Surrogate-model predictions

Within surrogate r2SCAN+rVV10, a rhombohedral Ni<sub>3</sub>Se<sub>2</sub>(01-12)/rhombohedral CaSnF<sub>6</sub>(01-12) junction (remark: this method failed a lab check: work of separation) is found to have a work of separation per unit area of 0.42 J m-2.
Within surrogate r2SCAN+rVV10, a cubic TiC(100)/cubic PdSb<sub>2</sub>(100) junction is found to have a work of separation per unit area of 1.01 J m-2.